Properties predicted by machine learning for real and hypothetical materials:

Q: What does an ML model of the study of a defect (r2SCAN, against HSE06's band edges) give for N on O's site in Tl4UO5 [I4/m] (remark: further charges may be stable)?
A: The defect formation enthalpy at mid-gap EF under the growth conditions most favourable to the defect is 2.98 eV.

Task: estimate the ML-r2SCAN result for a MgEr contact to InGaP₂ (110).
Answer: γ_int -2.07 J/m^2

Task: estimate the ML-HSE06 result for TiTaN₃ (titanium tantalum nitride) [Amm2, No. 38].
Answer: predicted bandgap energy 1.19 eV

Q: What does ML-r2SCAN give for the (112) surface of GaAlAs2 [P-4m2]?
A: The ΔE_ads(COOH) at the r²SCAN level is -0.48 eV.

Task: estimate the ML-r2SCAN+rVV10 result for Ti-terminated Ti₂AlN (0001) covered by Fe (110) (remark: this method failed a lab check).
Answer: W_sep 5.16 J/m^2

Task: estimate the ML-r2SCAN+rVV10 with HSE06 band edges result for N substituting for Te in BaYCuTe₃ (barium yttrium copper telluride) [Cmcm, No. 63] (under the most favorable growth conditions for the defect) (remark: further charges may be stable).
Answer: formation energy (EF = Eg/2) 2.12 eV

Q: What does ML-r2SCAN give for MnAu6Ga [C2/m]?
A: The bulk modulus is 132 GPa.

Task: estimate the ML-r2SCAN result for Ti₇Th₂C₃N₃F₆ [P1, No. 1].
Answer: bulk modulus 140 GPa

Q: What does ML-r2SCAN+rVV10 give for a neutral vacancy on the Al sublattice in AgCuAl₂S₄ (silver copper aluminum sulfide) [I4̄2m, No. 121] (Al-rich)?
A: The formation energy is 4.57 eV.

Task: estimate the ML-r2SCAN with hybrid band edges result for amorphous AlN on InAs (remark: a learned potential made the glass; this method failed a lab check).
Answer: conduction band offset ΔEc (positive if lower in InAs) 2.38 eV

Q: What does ML-r2SCAN with HSE06 band edges give for a vacancy on the Si sublattice in Ag₂HgSiS₄ [I4̄, No. 82] (under the most favorable growth conditions for the defect) (remark: further charges may be stable)?
A: The formation energy (EF = Eg/2) is 1.87 eV.

Task: estimate the ML-r2SCAN+rVV10 result for F-43m CdS(110) on Pm-3m CuAu3(100) (remark: this method failed a lab check).
Answer: W_sep 1.39 J/m^2

Task: estimate the ML-r2SCAN+rVV10 result for Pt(001) on WSi2(101) (molybdenum disilicide structure) (remark: this method failed a lab check).
Answer: W_sep 4.80 J/m^2

Task: estimate the ML-r2SCAN+rVV10 result for non-crystalline Si-H-N (26 at.% H and 17 at.% N, balance Si, density 2.564 g/cm³) (remark: a learned potential made the glass).
Answer: formation energy per atom -0.09 eV/atom

Task: estimate the ML-HSE06 result for CsKGd₂HfSnO₈ [P3m1, No. 156].
Answer: predicted bandgap energy 4.62 eV

Q: What does ML-r2SCAN+rVV10 give for Ni5Pt4 [I4/mmm]?
A: The ΔEf is -0.08 eV/atom.

Q: What does ML-r2SCAN give for the (010) facet of MgPdO₃ (magnesium palladium oxide) [Cmcm, No. 63] (from the bulk band edges)?
A: The ionization potential is 6.32 eV.

Task: estimate the ML-r2SCAN+rVV10 with HSE06 band edges result for P21/c Ba3As14(010) on Pnma GeS(001), fit 3.
Answer: valence band offset ΔEv (positive if lower in GeS) -0.41 eV

Q: What does ML-r2SCAN and r2SCAN+rVV10 give for La₃In₁₀SbSe₂₁ [Cmc2₁, No. 36]?
A: The low-frequency dielectric constant is 16.2.

Q: What does ML-HSE06 give for KInS2 [Pnnm]?
A: The predicted bandgap energy is 2.96 eV.

Q: What does ML-r2SCAN with HSE06 band edges give for As substituting for P in TlP₃ (thallium phosphide) [C2/m, No. 12] (under the most favorable growth conditions for the defect) (remark: further charges may be stable)?
A: The formation energy (EF = Eg/2) is 0.00 eV.

Q: What does ML-r2SCAN give for a TiSi contact to SiGe (110)?
A: The γ_int is 1.42 J/m^2.

Task: estimate the ML-r2SCAN result for LiTi4MnSn6O22 [C2/c].
Answer: effective mass of holes 13.9 m0

Task: estimate the ML-r2SCAN result for Ba₁₆Gd₅Bi₁₀Sb₅ (barium gadolinium bismuth antimonide) [C2/m, No. 12] (remark: without LO-TO splitting).
Answer: highest optical phonon frequency at Γ 146 cm⁻¹